Machine-learning estimates, not calculations

ML-estimated r2SCAN+rVV10 gives SrGeTeO6(11-22) on RbTmO2(10-14) a work of separation of 0.91 J/m².
ML-estimated r2SCAN+rVV10 gives Pt(111) on LaPb3(111) a work of separation of 2.99 J/m².
ML-estimated r2SCAN+rVV10 predicts that Pt2Si(101) on RbSmO2(10-14) (remark: this method failed a lab check: work of separation) has a work of separation of 1.13 J/m².
ML-estimated r2SCAN+rVV10 gives P63/mmc Be(0001) on I-42d AgGaSe2(101) (remark: this method failed a lab check: work of separation) a work of separation of 1.13 J/m².
ML-estimated r2SCAN+rVV10 gives Pm-3m BaMoO3(111) on P-3m1 Ba5Ta4O15(0001) (remark: this method failed a lab check: work of separation) a work of separation of 2.77 J/m².
ML-estimated r2SCAN+rVV10 gives K2PtS2(011) on GaGeTe(0001) a work of separation of 0.27 J/m².
ML-estimated r2SCAN+rVV10 predicts that cubic ZnS(110) on CdP2(110) has a work of separation of 0.62 J/m².
ML-estimated r2SCAN+rVV10 gives NdPt2(100) on Mo3Ge(100) a work of separation of 3.61 J/m².
ML-estimated r2SCAN+rVV10 predicts that LaVO4(010) on SnSe2(0001) has a work of separation of 0.24 J/m².
ML-estimated r2SCAN+rVV10 gives Cu15Si4(100) on WSi2(001) a work of separation of 2.9 J/m².
ML-estimated r2SCAN+rVV10 predicts that Sr3SiO(010) on Ar(100) has a work of separation of 0.14 J/m².
ML-estimated r2SCAN+rVV10 predicts that NbB2(10-11) on Al(100) has a work of separation of 2.39 J/m².
ML-estimated r2SCAN+rVV10 predicts that CaCl2(010) on As2Se3(010) has a work of separation of 0.27 J/m².
ML-estimated r2SCAN+rVV10 predicts that Co2MnGe(100) on CaSe(100) (remark: this method failed a lab check: work of separation) has a work of separation of 1.61 J/m².
ML-estimated r2SCAN+rVV10 predicts that V5Si3(110) on Mg2Si(110) (remark: this method failed a lab check: work of separation) has a work of separation of 2.44 J/m².
ML-estimated r2SCAN+rVV10 gives Pm-3m Ba3SnO(100) on Fm-3m YB12(110) a work of separation of 1.89 J/m².